Surrogate-model predictions for materials that may not exist:

monolayer TiS3 supported on AuIn2(111) was studied in ML-r²SCAN+rVV10, where its unrelaxed W_sep equals 0.55 J m-2.

Within ML-r²SCAN+rVV10, monolayer MoTe2 supported on In(101) is found to have an unrelaxed W_sep of 0.45 J m-2.

monolayer ZrNCl supported on RhTe2 was studied in ML-r²SCAN+rVV10, where its unrelaxed W_sep equals 0.22 J m-2.

monolayer ZrNCl supported on Pd(110) was studied in ML-r²SCAN+rVV10, where its unrelaxed W_sep equals 0.65 J m-2.

Within ML-r²SCAN+rVV10, monolayer MoSi2N4 on Al(111) is found to have an unrelaxed W_sep of 0.32 J m-2.

monolayer WSi2N4 supported on Sn(101) was studied in ML-r²SCAN+rVV10, where its unrelaxed W_sep equals 0.29 J m-2.

monolayer PdS2 on NiSi2(111) was studied in ML-r²SCAN+rVV10, where its unrelaxed W_sep equals 1.06 J m-2.

Within ML-r²SCAN+rVV10, monolayer HfSe2 supported on Ta2Se is found to have an unrelaxed W_sep of 0.38 J m-2.

monolayer InSe supported on HfN(100) was studied in ML-r²SCAN+rVV10, where its unrelaxed W_sep equals 2.21 J m-2.

monolayer PdS2 supported on Co(0001) was studied in ML-r²SCAN+rVV10, where its unrelaxed W_sep equals 2.22 J m-2.

Within ML-r²SCAN+rVV10, monolayer BiOI on As(0001) is found to have an unrelaxed W_sep of 0.23 J m-2.

monolayer Bi2Se3 on Ir(110) was studied in ML-r²SCAN+rVV10, where its unrelaxed W_sep equals 3.36 J m-2.

Within ML-r²SCAN+rVV10, monolayer BiOI supported on RuAl(110) is found to have an unrelaxed W_sep of 0.70 J m-2.

monolayer GaS supported on Hf(10-10) was studied in ML-r²SCAN+rVV10, where its unrelaxed W_sep equals 6.13 J m-2.

Within ML-r²SCAN+rVV10, monolayer Sb2Te3 supported on VTe2 is found to have an unrelaxed W_sep of 0.27 J m-2.

monolayer WSi2N4 on Sc(10-10) was studied in ML-r²SCAN+rVV10, where its unrelaxed W_sep equals 0.42 J m-2.